Neither calculated nor measured, every value below is a machine-learned model's estimate of what the named method would find. Some random noise has been added.

Going by ML-predicted HSE06, the pair binding energy (neutral charge states, negative if unbound) for a pair of adjacent defects in GaP comprising the Cu interstitial and Ag at an interstitial site should be 0.5 eV.
Checked the ML-predicted r2SCAN energy of segregation (dopant at the optimal interface site minus dopant in the semiconductor) for substitutional Ga where ScNiSi meets Si(001) (remark: an idealized interface) and got about -0.8 eV.
With ML-predicted HSE06, the pair binding strength (energy by which the neutral pair lies below its separate neutral constituents) for the nearest-neighbour configuration of one Li atom in place of a host Mo atom and the Na_Mo substitutional defect in monolayer MoSe2 is 1.06 eV.
The ML-predicted r2SCAN data give the interface segregation energy (lowest-energy interface site minus semiconductor bulk site) for the Sc_i defect in the interfacial region of MoIr/SiGe(001) (remark: an idealized interface) as -3.5 eV.
If ML-predicted HSE06 is used for Se occupying one Si site as a nearest neighbour of the Au_Si substitutional defect in silicon (remark: all defects neutral), the resulting pair binding energy is about 2.1 eV.
What does ML-predicted r2SCAN+rVV10 give for the work of separation (relaxed separated slabs minus the joined interface, per unit area, with the impurity on its preferred side) of the Sn(100)/Ni2Si(210) (Co2Si structure) interface with 10.5 atoms/nm² of Ti (remark: this method has passed no lab check, and failed one on pairs that react)? about 3.3 J/m².
Entry for germanium containing a single Ag interstitial attached to a vacancy with one Si on neighbouring lattice sites: ML-predicted HSE06 interstitial detachment energy (cost of moving the added interstitial far from the cluster, all species neutral) = 3.62 eV.
The value we adopt for the ML-predicted r2SCAN interfacial work of separation (both surfaces relaxed, impurity retained by the one that binds it more strongly) of the Cu(111)/Ga2O3(100) (β-gallia structure) stack with O at a dose of 1.1e15 cm^-2 between the layers (remark: not checked against measurements) is 0.52 J/m².
The ML-predicted r2SCAN data give the energy of segregation (dopant at the optimal interface site minus dopant in the semiconductor) for a single Sc interstitial at the SiGe(110) face beneath a layer of NiSi2 (remark: an idealized interface) as -2.1 eV.
Q: What is the ML-predicted r2SCAN interface segregation energy (lowest-energy interface site minus semiconductor bulk site) for substitutional Al at the Si(001) face beneath a layer of HfSn (relaxed from COD 2310242) (remark: an idealized interface)? A: -1.61 eV.
The table lists the ML-predicted HSE06 pair dissociation energy (energy needed to split the neutral pair into isolated neutral defects) for the nearest-neighbour configuration of the Pt_Si substitutional defect and Ta at a site normally held by Si in SiC (F-43m) as about 2.5 eV.
If ML-predicted HSE06 is used for a single Mn interstitial bound to the vacancy-centred Se2V cluster in Ge (Fd-3m), the resulting neutral-interstitial binding energy is 2.79 eV.
